Machine-learning estimates, not calculations

surrogate r2SCAN+rVV10 gives Fm-3m Ag(110) on Cmcm ScGe(010) a work of separation per unit area of 2.06 J/m².
surrogate r2SCAN+rVV10 predicts that P63/mmc Ti2InN(0001) on P4/nmm ZrS(001) has a work of separation per unit area of 2.98 J/m².
surrogate r2SCAN+rVV10 gives an AlB2-type ThNi₂(0001)/trigonal Li₂CeP₂(0001) stack (remark: this method failed a lab check: work of separation) a work of separation per unit area of 2.24 J/m².
surrogate r2SCAN+rVV10 predicts that a chalcopyrite CuBS₂(110)/rock-salt NaH(100) stack has a work of separation per unit area of 0.34 J/m².
surrogate r2SCAN+rVV10 gives a cubic ZrRh₃(111)/cubic SrTl(100) stack a work of separation per unit area of 2.54 J/m².
surrogate r2SCAN+rVV10 predicts that a defect chalcopyrite ZnAl₂Te₄(100)/zinc-blende AlSb(100) stack has a work of separation per unit area of 1.12 J/m².
surrogate r2SCAN+rVV10 gives a pyrochlore Bi₂Ir₂O₇(111)/cubic NiMnSb(111) stack a work of separation per unit area of 3.44 J/m².
surrogate r2SCAN+rVV10 gives P6/mmm FeSn(0001) on I41/amd TaBO4(110) (remark: this method failed a lab check: work of separation) a work of separation per unit area of 2.03 J/m².